Predictions of a model fitted to DFT for possibly hypothetical materials (not calculations).

Formula, Symmetry, System, Functional, Remark, Result
"PtAl2 contact on Si(100), with segregated Te", -, -, ML-r2SCAN with HSE06 band edges, this method failed a lab check, electron barrier 0.5 eV
Bi2Ca4Te, I-42d, evaluated at temperature T = 300 K, ML-r2SCAN+rVV10, -, isotopically pure lattice thermal conductivity 1.4 W/(m K)
SnLa2O2S3, Pnma, -, ML-HSE, -, predicted band gap 2.8 eV
LuLaSrSe4, P42/mmc, -, ML-r²SCAN, -, electronic permittivity by r2SCAN 6.5
YAs contact on ZnO(0001), -, -, ML-r2SCAN with HSE06 band edges, this method failed a lab check, electron barrier -0.6 eV
amorphous Se0.62Ni0.38, -, -, ML-r2SCAN+rVV10, a learned potential made the glass, density 5.3 g/cm³
amorphous As0.39Te0.25Se0.21Sb0.15, -, -, ML-r2SCAN+rVV10, a learned potential made the glass, Young's modulus 20 GPa
tetragonal AgYTe2(100) on a cubic CdSe(110) substrate, -, -, ML-r2SCAN+rVV10 with HSE06 band edges, -, valence offset (film less substrate) 0.9 eV